Rough figures, taken from calculations and perturbed at random.

Density functional theory with approximate r2SCAN (Ansatz, on a learned potential's structure, mesh ang: 32) puts the grain boundary segregation energy per defect for the O-doped Mo Σ5(210) GB (interstitial site 1) at about -2.84 eV.
In approximate HSE, the E_CBM - E(1+/2+) associated with a pair made of lanthanum on the zirconium site and an oxygen monovacancy in zircon (O₄SiZr) is about 6.0 eV.
System: a pair made of carbon on the oxygen site and iron on the gallium site in monoclinic Ga₂O₃; functional: approximate HSE; complex binding energy (energy released on pairing) for C_O′ + Fe_Ga′ -> (C_O–Fe_Ga)′′: about -0.3 eV.
Question: For the a-Ti₀.₅₀(Si,Ge)0.50/Si₀.₅Ge₀.₅ interface (wide sample 9) with one Si atom on the amorphous side (site 15, surrounded by 5 Ti and 2 Ge) replaced by Se, what is the bulk-to-site segregation energy in approximate r2SCAN (VASP, relaxed)? Answer: -2.4 eV.
For N on O's site next to a vacancy of O in Cu2O (Pn-3m) (remark: at or just beyond a band edge in HSE06), the E_CBM - E(0/1+) expected from approximate HSE is about 2.09 eV.
The value we adopt for the approximate r2SCAN+rVV10 interfacial work of separation of rhombohedral Tl₂O(0001)/trigonal HfS₂(0001) is about 0.36 J m-2.
Density functional theory with approximate HSE puts the maximum saddle-point energy of jumps in which the solute moves for vacancy-mediated phosphorus diffusion on the nitrogen sublattice in hexagonal BN (P6₃/mmc, hexagonal, q=+1) at about 4.74 eV.
For the grain boundary segregation energy per defect for a Σ5(310) grain boundary in Ir with Si in hole 1, the approximate HSE06 (Ansatz, on a learned potential's structure, coarse mesh) value is about -1.09 eV.
If you need the conduction-band offset (In₀.₅₆₂₅Al₀.₄₃₇₅As₀.₁₈₇₅Sb₀.₈₁₂₅ minus InAs₀.₅P₀.₁₂₅Sb₀.₃₇₅) for the InAs₀.₅P₀.₁₂₅Sb₀.₃₇₅/In₀.₅₆₂₅Al₀.₄₃₇₅As₀.₁₈₇₅Sb₀.₈₁₂₅ heterojunction (substrate: InP₀.₃₇₅Sb₀.₆₂₅(001)) (remark: a layer has next to no gap), approximate HSE06 + SOC gives about 1.12 eV.
We report the approximate HSE E(1-/0) - E_VBM for Sc on Al's site next to interstitial N in wurtzite AlN (P63mc) as 2.9 eV.
Next is a Ni₂Si/Si(100) Schottky contact, with interfacial Sb (remark: this method failed its lab check), where approximate r2SCAN with HSE06 band edges puts the Schottky barrier Φ_n at 0.01 eV.
The approximate r²SCAN dopant energy when replacing phosphorus in the seventh atomic layer on the In₀.₅Ga₀.₅P side, referenced to the principal interface site for substitutional As on the P site at the In₀.₅Al₀.₅P/In₀.₅Ga₀.₅P(001) interface (1.55×10¹⁴ per cm²) is 0.00 eV.
